Machine-learning estimates, not calculations

Ag on Al's site next to S on N's site in wurtzite AlN was studied in ML-estimated HSE06, where its binding energy (positive if they attract) (Fermi level at the valence band's top) equals 0.28 eV.
A complex of interstitial Fe and interstitial O in diamond cubic Si (space group Fd-3m) was studied in ML-predicted HSE06, where its binding energy (positive if they attract) (between neutral defects) equals 0.43 eV.